| formula | symmetry | case | method | remark | result |
|---|---|---|---|---|---|
| LiPrO2 | P21/c | N on O's site, in the growth that favours it most | ML-r2SCAN with HSE06 band edges | further charges may be stable | formation energy with Fermi level in mid gap 1.3 eV |
| orthorhombic ZnSiSbP | I2$_{1}$2$_{1}$2$_{1}$ | C incorporated on the P sublattice (C$_{\mathrm{P}}$), at the chemical potential limit most favorable to the defect | ML-r2SCAN with HSE06 band edges | further charges may be stable | formation energy with Fermi level in mid gap 1.9 eV |
| stannite Cu$_{2}$BeSnS$_{4}$ | - | interstitial H (H$_{\mathrm{i}}$), at the chemical potential limit most favorable to the defect | ML-r2SCAN with HSE06 band edges | further charges may be stable | formation energy with Fermi level in mid gap 1.6 eV |
| monoclinic AgZnInTe$_{3}$ | Cm | Pm incorporated on the Ag sublattice (Pm$_{\mathrm{Ag}}$), at the chemical potential limit most favorable to the defect | ML-r2SCAN+rVV10 with HSE06 band edges | further charges may be stable | formation energy with Fermi level in mid gap 2.5 eV |
| monoclinic Cu$_{2}$Al$_{2}$Se$_{3}$S | C2 | Co incorporated on the Al sublattice (Co$_{\mathrm{Al}}$), at the chemical potential limit most favorable to the defect | ML-r2SCAN with HSE06 band edges | further charges may be stable | formation energy with Fermi level in mid gap -0.1 eV |
| orthorhombic ordered Ga$_{0.25}$Al$_{0.75}$N | Pmn2$_{1}$ | interstitial C (C$_{\mathrm{i}}$) | an ML model of the study of a defect (r2SCAN, against HSE06's band edges) | further charges may be stable | defect's formation energy in mid-gap, under the growth that favours it 6.5 eV |
| monoclinic BaB$_{2}$Se$_{4}$ | Cc | K incorporated on the Ba sublattice (K$_{\mathrm{Ba}}$), at the chemical potential limit most favorable to the defect | ML-r2SCAN+rVV10 with HSE06 band edges | further charges may be stable | formation energy with Fermi level in mid gap -0.3 eV |
| monoclinic Mg$_{2}$HgGeS$_{2}$Se$_{2}$ | C2 | Na incorporated on the Mg sublattice (Na$_{\mathrm{Mg}}$), at the chemical potential limit most favorable to the defect | ML-r2SCAN+rVV10 with HSE06 band edges | further charges may be stable | formation energy with Fermi level in mid gap 0.4 eV |
| orthorhombic Ga$_{2}$S$_{3}$ (digallium trisulfide) | Imm2 | As incorporated on the S sublattice (As$_{\mathrm{S}}$), at the chemical potential limit most favorable to the defect | ML-r2SCAN with HSE06 band edges | further charges may be stable | formation energy with Fermi level in mid gap 0.7 eV |
| ZnSe | P63mc | Lu on Zn's site | an ML model of the study of a defect (r2SCAN, against HSE06's band edges, with one trapped carrier's self-interaction removed) | further charges may be stable | defect's formation energy in mid-gap, under the growth that favours it 0.8 eV |
| tetragonal ZnCa$_{4}$O$_{5}$ | I-4 | interstitial H (H$_{\mathrm{i}}$) | an ML model of the study of a defect (r2SCAN, against HSE06's band edges) | further charges may be stable | defect's formation energy in mid-gap, under the growth that favours it 0.5 eV |
| orthorhombic HfSnS$_{3}$ | Pnma | S-on-Sn antisite (S$_{\mathrm{Sn}}$), at the chemical potential limit most favorable to the defect | ML-r2SCAN+rVV10 with HSE06 band edges | further charges may be stable | formation energy with Fermi level in mid gap 2.1 eV |
| triclinic CaSc$_{2}$O$_{4}$ (calcium scandium oxide) | P1 | native Ca interstitial (Ca$_{\mathrm{i}}$), at the chemical potential limit most favorable to the defect | ML-r2SCAN with HSE06 band edges | further charges may be stable | formation energy with Fermi level in mid gap 1.2 eV |
| orthorhombic CaAuScS$_{3}$ | Cmcm | interstitial H (H$_{\mathrm{i}}$) | an ML model of the study of a defect (r2SCAN, against HSE06's band edges) | further charges may be stable | defect's formation energy in mid-gap, under the growth that favours it 1.7 eV |
| Cu2ZnSnSe3S | P1 | Ni on Cu's site | an ML model of the study of a defect (r2SCAN, against HSE06's band edges) | further charges may be stable | defect's formation energy in mid-gap, under the growth that favours it 0.5 eV |
| orthorhombic Ba$_{2}$CaBi$_{2}$ | Cmc2$_{1}$ | interstitial Sn (Sn$_{\mathrm{i}}$), at the chemical potential limit most favorable to the defect | ML-r2SCAN+rVV10 with HSE06 band edges | further charges may be stable | formation energy with Fermi level in mid gap 1.5 eV |
| tetragonal GeTe$_{2}$ (germanium ditelluride) | I-42d | F incorporated on the Te sublattice (F$_{\mathrm{Te}}$), at the chemical potential limit most favorable to the defect | ML-r2SCAN+rVV10 with HSE06 band edges | further charges may be stable | formation energy with Fermi level in mid gap 1.1 eV |
| triclinic Ca$_{4}$SiGe$_{3}$Pt$_{4}$O$_{20}$ | P-1 | interstitial B (B$_{\mathrm{i}}$) | an ML model of the study of a defect (r2SCAN, against HSE06's band edges) | further charges may be stable | defect's formation energy in mid-gap, under the growth that favours it 3.8 eV |
| orthorhombic Ba$_{2}$InAsSe$_{5}$ | Cmc2$_{1}$ | vacant As site (Va$_{\mathrm{As}}$), at the chemical potential limit most favorable to the defect | ML-r2SCAN with HSE06 band edges | further charges may be stable | formation energy with Fermi level in mid gap 0.8 eV |
| orthorhombic ordered Sn$_{0.875}$Ge$_{0.125}$O$_{2}$ | Immm | interstitial Br (Br$_{\mathrm{i}}$) | an ML model of the study of a defect (r2SCAN, against HSE06's band edges) | further charges may be stable | defect's formation energy in mid-gap, under the growth that favours it 6.7 eV |
| N6As | R-3m | As vacancy, in the growth that favours it most | ML-r2SCAN with HSE06 band edges | further charges may be stable | formation energy with Fermi level in mid gap 3.1 eV |
| Bi2Se2O | R3m | interstitial Se, in the growth that favours it most | ML-r2SCAN+rVV10 with HSE06 band edges | further charges may be stable | formation energy with Fermi level in mid gap 1.7 eV |
| Bi7Ta3O18 | P1 | interstitial Bi, in the growth that favours it most | ML-r2SCAN with HSE06 band edges | further charges may be stable | formation energy with Fermi level in mid gap 1.9 eV |
| rhombohedral CaGe(BO$_{3}$)$_{2}$ | R-3c | vacant O site (Va$_{\mathrm{O}}$), at the chemical potential limit most favorable to the defect | ML-r2SCAN with HSE06 band edges | further charges may be stable | formation energy with Fermi level in mid gap 2.6 eV |
| monoclinic InSb$_{2}$S$_{4}$Cl | C2/m | B incorporated on the Sb sublattice (B$_{\mathrm{Sb}}$), at the chemical potential limit most favorable to the defect | ML-r2SCAN+rVV10 with HSE06 band edges | further charges may be stable | formation energy with Fermi level in mid gap 1.4 eV |
| monoclinic LaTaO$_{4}$ (lanthanum orthotantalate) | P2$_{1}$/c | Ge incorporated on the Ta sublattice (Ge$_{\mathrm{Ta}}$), at the chemical potential limit most favorable to the defect | ML-r2SCAN with HSE06 band edges | further charges may be stable | formation energy with Fermi level in mid gap 0.7 eV |
| tetragonal Mg$_{2}$Zn$_{3}$SeO$_{4}$ | I-4m2 | Zr incorporated on the Zn sublattice (Zr$_{\mathrm{Zn}}$), at the chemical potential limit most favorable to the defect | ML-r2SCAN with HSE06 band edges | further charges may be stable | formation energy with Fermi level in mid gap 1.2 eV |
| tetragonal BeGeAs$_{2}$ | I-42d | Al incorporated on the Be sublattice (Al$_{\mathrm{Be}}$), at the chemical potential limit most favorable to the defect | ML-r2SCAN with HSE06 band edges | further charges may be stable | formation energy with Fermi level in mid gap 0.5 eV |
| CsSmS2 | P63/mmc | P on S's site | an ML model of the study of a defect (r2SCAN+rVV10, against HSE06's band edges) | further charges may be stable | defect's formation energy in mid-gap, under the growth that favours it 1.5 eV |
| orthorhombic Ba$_{2}$MgBi$_{2}$ | Cmc2$_{1}$ | Cs incorporated on the Mg sublattice (Cs$_{\mathrm{Mg}}$), at the chemical potential limit most favorable to the defect | ML-r2SCAN+rVV10 with HSE06 band edges | further charges may be stable | formation energy with Fermi level in mid gap 1.6 eV |
| orthorhombic CuAlS$_{2}$ (copper aluminium disulphide) | Pna2$_{1}$ | Ni incorporated on the Al sublattice (Ni$_{\mathrm{Al}}$) | an ML model of the study of a defect (r2SCAN+rVV10, against HSE06's band edges) | further charges may be stable | defect's formation energy in mid-gap, under the growth that favours it 0.0 eV |